ZnAl2Se2S2 [C2, no. 5] / ML-r²SCAN / effective mass of electrons: 0.30 m₀
Yb3Zn2Ga9Cu [Cm, no. 8] / ML-r²SCAN / estimated electronic band gap: 0.00 eV
a-Al0.52In0.48O1.5 / ML-r²SCAN (remark: a learned potential made the glass) / static dielectric constant ε0: 12.1
a-Nd0.5Si0.5O1.5N0.17 gate dielectric on Si / ML-r2SCAN with hybrid band edges (remark: a learned potential made the glass; this method failed a lab check; 4f levels left out) / conduction band offset (Nd0.5Si0.5O1.5N0.17 relative to Si): 2.16 eV
monolayer PdSe2 on graphite / ML-r2SCAN+rVV10 / unrelaxed work of adhesion: 0.33 J/m2
Ca3In2Si3O12 garnet, substitutional sodium on the calcium site (NaCa), in the growth that favours it most / ML-r2SCAN with HSE06 band edges (remark: further charges may be stable) / defect formation energy at mid-gap: 0.22 eV
Nb10Ga3NiGeO3(1 3 0) [Cmcm, no. 63] / ML-r²SCAN / vacuum work function: 4.06 eV
Pt3Zn/β-Ga2O3(001) Schottky contact / ML-r²SCAN / interface energy per unit area: 1.67 J/m2
NiAl(110) on Al2SiO5(101) (andalusite structure) / ML-r2SCAN+rVV10 with HSE06 band edges / n-type SBH: 2.74 eV
a-In27S25Si40Te8 / ML-r²SCAN (remark: a learned potential made the glass) / static dielectric constant ε0: 19.5
Ba2CaMgV4O14 [P-1, no. 2] / ML-HSE06 / estimated electronic band gap: 4.96 eV
SnSe [Pnma], Al on Sn's site / ML-DD-RSH-CAM (remark: further charges may be stable) / (0/1-) thermodynamic transition level above the valence band edge: 0.72 eV